Machine-learning estimates, not calculations

1. InGaZnO4 in #10, (Si_Ga–V_O) defect complex, long-range-ordered alloy: estimated HSE06 Eb (positive if bound) for Fermi energy at the valence band edge -0.58 eV